# ML estimates (not first-principles results)

| Formula | Symmetry | Theory | Bare conduction-electron plasma energy E_p [eV] |
|---|---|---|---|
| orthorhombic AuLa₅Ge₂ | Pbam, no. 55 | ML-r²SCAN | 1.7 |